Surrogate-model predictions (not simulated directly):

Compound	Space group	Theory	Remark	Result
Ti(0001) (P6₃/mmc) contact to ScAlO₃(001) (Pnma)	-	ML-r2SCAN+rVV10 with HSE06 band edges	this method failed a lab check	electron Schottky barrier 1.86 eV
KCuTiSe2O	P21/m	ML-HSE06	-	estimated energy gap 0.90 eV